Machine-learning estimates, not calculations

## orthorhombic AuSn4(001)/monoclinic NiPS3(001) stack
ML-estimated r2SCAN+rVV10 results
remark: this method failed a lab check: work of separation
work per unit area to separate the interface into two free surfaces: 0.46 J m-2

## cubic PdSb2(110)/tetragonal BAsO4(100) stack
ML-estimated r2SCAN+rVV10 results
remark: this method failed a lab check: work of separation
work per unit area to separate the interface into two free surfaces: 0.57 J m-2

## tetragonal NbAs(001)/orthorhombic Ti6Ge5(110) stack
ML-estimated r2SCAN+rVV10 results
work per unit area to separate the interface into two free surfaces: 3.68 J m-2

## hexagonal Zr(10-11)/rhombohedral KLaS2(10-11) stack
ML-estimated r2SCAN+rVV10 results
remark: this method failed a lab check: work of separation
work per unit area to separate the interface into two free surfaces: 1.34 J m-2